formula & space group & system & method & remark & result \\
\hline
amorphous Bi63Nb17Ga12Al8 oxide & - & - & ML-r2SCAN with HSE06's shift & a learned potential made the glass; this method failed a lab check & predicted Tauc gap 3.50 eV \\
K5AgCl6 & C2/m, monoclinic & - & ML-r2SCAN+rVV10 & - & hole mass 15.8 m_e \\
MgAg2Au5 & P222 & - & ML-DFT-r2SCAN & - & mean linear thermal expansion at 300 K 18.3 ppm/K \\
SrSeO3 & P21/m & La on Sr's site & ML-r2SCAN with HSE06 band edges & further charges may be stable & transition level above valence band (+1/0) 3.70 eV \\
Ti4In5Al2 & P2/m, monoclinic & - & ML-DFT-r2SCAN & - & formation energy -0.26 eV per atom \\
Ba6Sc6Zn2RhPb4 & P6/m, hexagonal & - & ML-DFT-r2SCAN & - & plasma frequency 1.33 eV \\
amorphous Hf60Sr21Si19 oxynitride with 32% N & - & - & ML-r2SCAN+rVV10 & a learned potential made the glass & formation energy -2.85 eV/atom \\
monolayer α-In2Se3 (tetrahedral In down) on TaS2 & - & - & ML-r2SCAN+rVV10 & - & unrelaxed work of separation 0.25 J/m² \\
Li4Mn3Ga2Te9 & C2, monoclinic & - & ML-DFT-r2SCAN & - & plasma frequency 1.24 eV \\
CdMnTeO6(0001) slab & P312, trigonal & - & an ML model of the study of adsorption in HSE06 (starting from r2SCAN's structures) & - & adsorption energy of H2O by HSE06 -0.98 eV \\
Zn3Mo2O9 & P21/m & Al on Zn's site & ML-DFT-HSE06 & further charges may be stable & transition level above valence band (+1/0) 3.45 eV \\
LiTh2V3O12 & C2/c, monoclinic & - & ML-DFT-r2SCAN & - & hole mass 4.6 m_e \\